Estimates for ideal, clean interfaces

Compound	Functional	Remark	Result
Fm-3m ZrB12(111) on P4/mmm CoPt(001)	surrogate r2SCAN+rVV10	-	separation work 5.6 J/m2
Ni3Sn4 (100) [C2/m] on a LaCuO3 (01-12) [R-3c] substrate	surrogate r2SCAN+rVV10	-	separation work 3 J/m2
Pm-3m Ni3Si(110) on Pm-3m HoTl(110)	surrogate r2SCAN+rVV10	-	separation work 3.4 J/m2
PtSn (10-10) [P6_3/mmc] on a KMgH3 (110) [Pm-3m] substrate	surrogate r2SCAN+rVV10	this method failed a lab check: work of separation	separation work 0.9 J/m2
Ti2InN (0001) [P6_3/mmc] on a SnS2 (0001) [P-3m1] substrate	surrogate r2SCAN+rVV10	this method failed a lab check: work of separation	separation work 4.2 J/m2
rutile-structured SiO2 (100)–Ba (110) interface	surrogate r2SCAN+rVV10	this method failed a lab check: a work of adhesion's change between two substrates	ideal work of separation (W_sep) 1 J/m2
TaIr3 (100) [Pm-3m] on a LaCu2 (10-11) [P6/mmm] substrate	surrogate r2SCAN+rVV10	-	separation work 3.8 J/m2
Fm-3m Cu(110) on Pnnm PtGe2(110)	surrogate r2SCAN+rVV10	-	separation work 2.5 J/m2
R-3m PtCoO2(0001) on P3121 GaPO4(0001)	surrogate r2SCAN+rVV10	this method failed a lab check: work of separation	separation work 3 J/m2
In (110) [I4/mmm] on a RuAl (100) [Pm-3m] substrate	surrogate r2SCAN+rVV10	-	separation work 4.2 J/m2
Pm (0001) [P6_3/mmc] on a Ti2C (111) [Fd-3m] substrate	surrogate r2SCAN+rVV10	-	separation work 3.4 J/m2
NiB (110) [Cmcm] on a CrB4 (001) [Pnnm] substrate	surrogate r2SCAN+rVV10	-	separation work 3.7 J/m2